Estimates, from a fitted model

# ML-estimated highest phonon frequency [cm-1]; ML-estimated volume per atom [Å³]; ML-estimated polycrystalline Young's modulus [GPa]; ML-estimated melting point [K]; ML-estimated room-temperature thermal conductivity [W/(m K)]
NaFe₃P₂S₂O₁₅ = 1400, 11.87, 90, 1100, 2.63
SrCu(AsO4)F = 920, 12.90, 100, 1400, 2.22
NiZrF₆ = 650, 14.45, 50, 1200, 2.98
Ca₇SiN₆ = 890, 16.16, 100, 1700, 2.83
P4₂/mmc CsSb₂Pd = 220, 34.9, 30, 980, 4.43
Si₄P₁.₉₅Bi₀.₇ = 520, 20.0, 110, 1200, 5.2
P-3c1 Fe₄P₂S₉ = 580, 19.21, 65, 1200, 2.67
F = 1100, 15.15, 9, 78, 2.33
ScAsO4 = 910, 11.30, 200, 1700, 9.3
TbSbCl₆ = 310, 28.2, 23, 620, 0.59
K₂.₄₁Sr₃Ni₀.₅₉O₈ = 780, 16.39, 58, 1200, 1.27
P4/nmm TaSnSb = 220, 21.6, 160, 1600, 12.6
R-3 FeAsS3 = 420, 20.2, 50, 890, 3.31
AgCrSe₄ = 290, 21.7, 53, 980, 0.97
DyB₄N = 1200, 9.32, 340, 2500, 27.0
Rb₂TiI₆ = 220, 40.8, 15, 760, 0.451
RbRhB2 = 1100, 18.65, 90, 1500, 18.6
Yb₂Pb₂O₇ = 670, 13.36, 180, 1900, 1.99
Rb₄Cs₂MnPd₂Br₁₆ = 270, 33.8, 16, 670, 0.501
BaCuS₅Tb₂ = 340, 22.8, 90, 1700, 1.15
Cs5Mn2O6 = 670, 22.3, 38, 1100, 0.96
V₆Te₃Os₂Se₁₆ = 320, 21.4, 53, 1200, 1.39
Pbcn RbLiPbF₆ = 580, 15.48, 31, 780, 1.25